# ML estimates for possibly hypothetical materials

Y2Ni3GeGa4 (space group P-4m2) by ML-r²SCAN -> ρ0λ product 12.4 ×10⁻¹⁶ Ω m²